Estimated by a model fitted to DFT

Calculations on a nearest-neighbor Cu_Si–S_O pair in α-quartz SiO2 with ML-estimated HSE yield a binding energy (positive if they attract) (Cu_Si(0) + S_O(+1) → Cu_Si–S_O(+1)) of 5.29 eV.

Calculations on F on a lattice site complexed with vanadium in an interstitial position in diamond cubic Si (Fd-3m) with surrogate HSE yield a binding energy (positive if they attract) (between neutral defects) of 2.52 eV.

With ML-predicted r²SCAN, we obtain for Sb hopping between interstitial positions in corundum Al2O3 (R-3c) (q=+1) a migration barrier of 2.12 eV.

With estimated HSE, we obtain for B on N's site next to Sr on B's site in h-BN (P63/mmc) a binding energy (positive if they attract) (B_N(0) + Sr_B(0) → B_N–Sr_B(0)) of 2.63 eV.

With estimated r²SCAN, we obtain for Si hopping between interstitial positions in rutile SnO2 (P4_2/mnm) (q=+2) a migration barrier of 1.09 eV.

With estimated HSE, we obtain for a nearest-neighbor As_O–Na_Sn pair in alpha-SnO (P4/nmm) a binding energy (positive if they attract) (between neutral defects) of 0.64 eV.

Calculations on a nearest-neighbor Ti_Y–V_Y pair in cubic Y2O3 with ML-estimated HSE yield a binding energy (positive if they attract) (between neutral defects) of 2.82 eV.

Calculations on a nearest-neighbor Fe_Al–Lu_Al pair in w-AlN with ML-HSE yield a binding energy (positive if they attract) (between neutral defects) of 0.09 eV.

With ML-estimated HSE, we obtain for a nearest-neighbor Ag_Hf–H_i pair in monoclinic HfO2 a binding energy (positive if they attract) (Ag_Hf(-3) + H_i(+1) → Ag_Hf–H_i(-2)) of 1.46 eV.

Calculations on a nearest-neighbor Al_Si–Ti_C pair in 4H-SiC (P6_3mc) with ML-HSE yield a binding energy (positive if they attract) (between neutral defects) of 1.56 eV.

Calculations on I migration by the interstitial mechanism in SrTiO3 (I4/mcm) (tetragonal, charge -1) with ML-predicted r²SCAN yield a migration barrier of 1.48 eV.

With surrogate HSE, we obtain for a nearest-neighbor Mg_Hf–Si_O pair in hafnium zirconium oxide (HfZrO4) (Pc) (ordered arrangement of the alloy atoms) a binding energy (positive if they attract) (Mg_Hf(-2) + Si_O(+4) → Mg_Hf–Si_O(+2)) of 3.03 eV.